Estimates for ideal, clean interfaces

With ML-estimated r2SCAN+rVV10, we obtain for P63/mmc Tm(10-10) on Pm-3m VTc(100) an interface separation energy of 3.91 J/m2. Calculations on P6/mmm YSi2(10-10) on P4/mmm PdHg(110) with ML-estimated r2SCAN+rVV10 yield an interface separation energy of 1.91 J/m2.